Compound	Space group	System	Functional	Remark	Result
Zr3C2Cl2	P63/mmc	-	ML-r2SCAN+D4	-	bulk modulus 63 GPa
melt-quenched amorphous TeSrOx (Te:Sr = 69:31)	-	-	ML-r2SCAN+rVV10	a learned potential made the glass	formation energy -1.70 eV/atom
LaGaTe2	P2/m	-	ML-hybrid DFT (HSE06)	-	electronic permittivity 10.0
Al4Ge3	Pnnm	(010)-oriented surface	ML-r2SCAN+rVV10	-	surface energy 1.04 J/m2